# Machine-learning estimates (not first-principles results)

formula  symmetry  system  theory  remark  result
Nb (110)/WSi$_2$N$_4$ monolayer  -  -  ML-r²SCAN+rVV10 with HSE06 band edges  this method failed a lab check  n-type SBH 0.53 eV
MgAl4S7  P63cm  -  ML-DFT-r2SCAN  -  low-frequency dielectric constant 7.9
Cu2BiSbO6  C2/m  -  ML-DFT-HSE06  -  estimated band-gap energy 3.06 eV
AuSeTe2Y4  P2/m  (001) surface  ML-DFT-r2SCAN  -  vacuum work function 4.23 eV
Rb6Mo2WBr4F14  Cc  -  ML-r²SCAN+U  -  average electron effective mass 26.1 mₑ
BaXeF8  P422  (211) surface  ML-r²SCAN+rVV10  -  surface energy per unit area 0.28 J/m^2
bilayer NiI2  -  -  ML-r²SCAN+rVV10  this method failed a lab check  work of separation 0.228 J/m^2
MgNi$_2$O$_3$  Immm, No. 71  -  ML-r²SCAN+rVV10  -  bulk elastic modulus 203 GPa